Estimates, from a fitted model

# ML-estimated fundamental band gap [electronvolts]; ML-estimated total thermal conductivity [W m⁻¹ K⁻¹]
Ba4Bi3O8Br, 3.02 1.00
P4/nmm SrBeSF, 3.58 3.71
Hf0.26Ta1.74N3.03O0.12, 1.65 5.9
Ge0.2Pb0.85Se0.8S0.15, 0.54 0.491
Rb2AgAlCl6, 4.86 0.51
LaNb0.85Ru0.15O4, 2.45 2.32
Tl6S0.5Se0.5I4, 1.83 0.269
Cu0.735Ga0.71Ge0.285S1.8Zr0.2, 1.76 1.49
Li2ZnSiSe4, 3.08 2.31
La3GaCuS7, 2.46 1.13
K2As2MoO9, 2.99 1.70
Hf0.03Ru0.97S2, 1.40 16.1
TlNbSe3, 0.55 0.61
BaGa2SiSe6, 2.82 0.65
Pnma LaTi0.75Si0.25O3, 0.54 1.98
CuBMn2S4, 2.88 2.50